Please note that all values here are machine-learned estimates of the indicated method's results, not actual calculations or measurements. Some random noise has been added.

Estimated pair binding energy (neutral charge states, negative if unbound) for C substituting for Ge and the W-on-Si substitution in adjacent positions in the SiGe (F-43m) lattice (estimated HSE06): 1.4 eV.
For the first-neighbour pair formed by a single Zr interstitial and one Li atom in place of a host Zn atom in ZnO (P63mc), the estimated HSE06 neutral-pair binding energy (positive when the pair is more stable than its separate neutral parts) is 4.7 eV.
Estimated r2SCAN predicts the bulk-to-interface transfer energy (dopant energy at the best interface site minus that in the semiconductor) for the Au5Sn (relaxed from COD 1510571)/SiGe(110) heterointerface hosting Se substituting for Si (remark: an idealized interface) to be -2.1 eV.
For the relaxed work of separation (impurity left on the energetically preferred surface) of the interface between NiAl(110) and rutile-type MgF2(110) containing 5.1 Ti atoms per square nanometre (remark: this method failed a lab check: a work of adhesion's change between two substrates), estimated r2SCAN+rVV10 yields about 1.1 J/m².
Our estimated r2SCAN estimate of the work of separation (relaxed separated slabs minus the joined interface, per unit area, with the impurity on its preferred side) for the Ba(110)/ThO2(111) (fluorite structure) stack with B impurities at 5.8e14 cm⁻² between the layers (remark: not checked against measurements) is 0.5 J/m².
Modelling the 1NN complex of Sb on the Si sublattice with Pd at an interstitial site in ZrSiO4 (I41/amd) (remark: all defects neutral) with estimated HSE06, one finds that the binding energy is 1.25 eV.
Our estimated HSE06 estimate of the neutral-pair binding energy for the P_Ge substitutional defect immediately neighbouring interstitial Hf in germanium is about 0.6 eV.
Question: For the As-on-Si substitution at the interface between PtSn (relaxed from COD 1539840) and Si(111) (remark: an idealized interface), what is the minimum segregation energy (interface minus semiconductor interior, at the most favourable site) in estimated r2SCAN? Answer: -1.0 eV.
Within estimated r2SCAN, the interfacial dopant segregation energy for an interstitial vanadium atom at the boundary between Si(001) and a film of Ti (hcp) (remark: an idealized interface) comes to about -3.26 eV.
Modelling a dopant-vacancy complex of composition Be2Sb2V in Si with estimated HSE06, one finds that the total binding energy (fully separated minus clustered, neutral charge states throughout) is about 7.1 eV.
Within the estimated HSE06 approximation, the pairing energy (isolated neutral defects minus neutral pair, positive if bound) for a pair of adjacent defects in germanium comprising the F interstitial and a single Al atom replacing Ge takes the value 0.76 eV.
For SiGe, ordered as zinc blende (the real alloy is random) with substitutional Co on the Si site sitting right next to substitutional B on the Si site (remark: all defects neutral), the estimated HSE06 pair binding energy is 0.07 eV.
System: the In(101)/CrB-type NbB(010) interface after the addition of N at a coverage of 0.42 ML (remark: not checked against measurements); functional: estimated r2SCAN; impurity-modified work of separation: 1.3 J/m2.
The table lists the estimated HSE06 binding energy (separated minus paired, all defects neutral) for a pair of adjacent defects in CdTe (F-43m) comprising interstitial Mn and one Al atom in an interstitial position as 1.9 eV.
The estimated HSE06 result for the defect-defect binding energy of the 1NN complex of Cl on the C sublattice with one Sn atom in place of a host Si atom in SiC (F-43m) (remark: all defects neutral) is 1.29 eV.
In the estimated r2SCAN description of the interface between In(101) and NiSi2(110) (fluorite structure) containing 8.8 F atoms per square nanometre (remark: not checked against measurements), the relaxed adhesion energy (work per area to split the interface, minimized over which surface keeps the impurity) is 0.49 J/m2.
For Sc-ended aluminium diboride-type ScB2(0001) coated with Sn(100), with O impurities at 4.5e14 cm⁻² at the boundary (remark: this method has passed no lab check, and failed one on pairs that react), we find the estimated r2SCAN+rVV10 relaxed adhesion energy (work per area to split the interface, minimized over which surface keeps the impurity) to be about 1.3 J/m2.
